Surrogate-model predictions

According to ML-HSE06, Si on Ga's site next to W on Ga's site in wurtzite GaN [P63mc] has a binding energy of the complex for neutral defects (positive means attraction) of 0.13 eV.